## monoclinic Nb2Ca4O9 [P2_1/c, no. 14], point defect Fe_Nb
ML-DD-RSH-CAM results
remark: further charges may be stable
acceptor ionization energy (0/-1): 2.11 eV

## tetragonal InMg2RbTe4 [I-42m, no. 121], point defect V_Te
ML-r2SCAN+rVV10 with HSE06 band edges results
remark: further charges may be stable
acceptor ionization energy (0/-1): 2.22 eV

## BaTe [Fm-3m], Ba vacancy
ML-r2SCAN+rVV10 with HSE06 band edges results
remark: further charges may be stable
acceptor ionization energy (0/-1): 0.50 eV

## monoclinic Cd2Si2AsP3 [C2, no. 5], point defect V_As
ML-DD-RSH-CAM results
remark: further charges may be stable
acceptor ionization energy (0/-1): 0.83 eV

## monoclinic Al3InN4 [Cm, no. 8], point defect N_In
ML-DD-RSH-CAM results
remark: further charges may be stable
acceptor ionization energy (0/-1): 2.80 eV

## KY3F10 [Fm-3m], In on Y's site
ML-hybrid DFT (HSE06) results
remark: further charges may be stable
acceptor ionization energy (0/-1): 6.77 eV

## triclinic Cu2SiAg4Ge4Te3S8 [P-1, no. 2], point defect C_S
ML-DD-RSH-CAM results
remark: further charges may be stable
acceptor ionization energy (0/-1): 0.54 eV

## K2Cd2(SO4)3 [P212121], Cl on O's site
ML-hybrid DFT (HSE06) results
remark: further charges may be stable
acceptor ionization energy (0/-1): 3.44 eV